MgO₆Ta₂ [R3, no. 146]; ML-HSE06; predicted VBM–CBM gap: 5.15 eV